ML estimates.

With ML-r2SCAN+rVV10, we obtain for BrClILa (space group R3m) a hole mass of 2.0 m_e.
With ML-DFT (r2SCAN), we obtain for amorphous Ni0.73P0.27 (remark: a learned potential made the glass; the modulus is about 15% above a fully relaxed glass's) a Young's modulus of 121 GPa.
Calculations on Se-site N (N(Se)) in KO2Se3 (space group Pnma) (Δμ at the growth limit of lowest defect ΔHf) with ML-r2SCAN+rVV10 with HSE06 band edges (remark: further charges may be stable) yield a formation energy with Fermi level in mid gap of 3.1 eV.
With ML-hybrid DFT (HSE06), we obtain for Sr-site La (La(Sr)) in AgSbSr (space group P63/mmc) (remark: further charges may be stable) a transition level above valence band (+1/0) of 0.4 eV.